Surrogate-model predictions

Cu₃TaSe₄(110) with a cubic CdS(110) overlayer was studied in surrogate r2SCAN+rVV10, where its work of separation equals 0.74 J/m².